Crystal  Space group  System  Method  Result
Ge1 S3  P42/n  (1 1 0) slab  ML-r²SCAN  adsorption energy of H by r2SCAN 0.66 eV
Ho1 Ir2 O6  Pbcn  (3 1 0) slab  ML-r²SCAN  adsorption energy of OOH by r2SCAN 2.94 eV
cadmium silicon phosphide chalcopyrite  -  (0 0 1) slab  an ML model of the study of adsorption in HSE06+D4 (starting from r2SCAN's structures)  adsorption energy of O by HSE06+D4 -0.55 eV
Ta3CaO  Cmcm  (011) surface  ML-RPBE  adsorption energy of O by RPBE -2.72 eV
Fe3N (triiron nitride)  I-4  (3 1 2) slab  ML-RPBE  adsorption energy of H by RPBE -0.47 eV
Ga4 Pd8 Th1  I4/mmm  (1 0 0) slab  ML-RPBE  adsorption energy of O by RPBE -0.83 eV
Ru3 Se1 Zr2  P4/mmm  (0 0 1) slab  ML-RPBE  adsorption energy of OH by RPBE 0.48 eV
PdZr2C3  P-3m1  (10-12) surface  ML-r²SCAN  adsorption energy of F by r2SCAN -1.23 eV
In2 Y1 Zn1  P4/mmm  (2 1 4) slab  ML-r²SCAN  adsorption energy of O by r2SCAN -1.65 eV
Co10 Ge3 Si3 Sr2  P4/mmm  (1 1 3) slab  ML-RPBE  adsorption energy of S by RPBE -2.21 eV
Au4 Cu4 Dy3  Immm  (0 1 1) slab  an ML model of the study of adsorption in HSE06 (starting from r2SCAN's structures)  adsorption energy of H by HSE06 -0.43 eV
Au15 Cu4 Pd1  P4/mmm  (1 1 5) slab  ML-r²SCAN  adsorption energy of H by r2SCAN -0.11 eV
GdZnHgPd2  I4/mmm  (001) surface  an ML model of the study of adsorption in HSE06+D4 (starting from r2SCAN's structures)  adsorption energy of N by HSE06+D4 0.23 eV
Ho4PdZn3  P4/mmm  (111) surface  an ML model of the study of adsorption in HSE06 (starting from r2SCAN's structures)  adsorption energy of C by HSE06 2.15 eV
Ag4 Cd3 Zn1  P4/mmm  (1 1 1) slab  an ML model of the study of adsorption in HSE06+D4 (starting from r2SCAN's structures)  adsorption energy of OH by HSE06+D4 0.04 eV
AgGaO2 (silver gallium oxide)  R-3m  (01-12) slab  an ML model of the study of adsorption in HSE06 (starting from r2SCAN's structures)  adsorption energy of O by HSE06 3.94 eV
Ni1 Sb4 Y2  P-4m2  (1 1 1) slab  an ML model of the study of adsorption in HSE06+D4 (starting from r2SCAN's structures)  adsorption energy of CO by HSE06+D4 -1.54 eV
Cu1 Mn1 Ni1 Zn1  F-43m  (1 1 0) slab  an ML model of the study of adsorption in HSE06 (starting from r2SCAN+rVV10's structures)  adsorption energy of C by HSE06 2.50 eV
Au3 Ga1 Nb2  I-42m  (1 0 2) slab  ML-r²SCAN  adsorption energy of F by r2SCAN -1.98 eV
Ge6 Ni1 Sc2  Cmmm  (0 1 0) slab  ML-RPBE  adsorption energy of CO by RPBE -0.86 eV
BiPdSe  P213  (100) surface  ML-r²SCAN  adsorption energy of CO by r2SCAN -0.61 eV
Ca14 Li1 Ni4 O20 Tc1  P21/m  (0 1 1) slab  an ML model of the study of adsorption in HSE06 (starting from r2SCAN's structures)  adsorption energy of CO by HSE06 -1.37 eV
Au5 Mn3  P4/mmm  (0 0 1) slab  ML-RPBE  adsorption energy of N by RPBE 1.72 eV
Ga2 S2 Ti3 V1  P3m1  (10-10) slab  ML-RPBE  adsorption energy of NH2 by RPBE -0.71 eV
Rh6Ni5  C2/c  (112) surface  ML-r²SCAN  adsorption energy of H by r2SCAN -0.66 eV
Al6 Cr1 Ni5  Cmmm  (2 2 1) slab  ML-RPBE  adsorption energy of CH3 by RPBE 0.77 eV
Er1 In1 K2 Mo2 O10  R-3  (11-20) slab  an ML model of the study of adsorption in HSE06 (starting from r2SCAN's structures)  adsorption energy of H by HSE06 -0.22 eV
Cd1 Mg1 O3 Zn1  Cm  (3 1 0) slab  ML-r²SCAN  adsorption energy of H2O by r2SCAN -1.24 eV
Co2 Pt1 V1  P4/mmm  (2 1 2) slab  ML-RPBE  adsorption energy of C by RPBE 1.75 eV
Mn3 Si4 W1  Amm2  (0 0 1) slab  ML-RPBE  adsorption energy of N by RPBE -0.63 eV
C6 Re1 W5  P-62m  (11-20) slab  ML-BEEF-vdW, on RPBE's structures  adsorption energy of H by BEEF-vdW -0.93 eV
S4 Si1 Zn2  Fd-3m  (1 0 0) slab  ML-RPBE  adsorption energy of O by RPBE 1.19 eV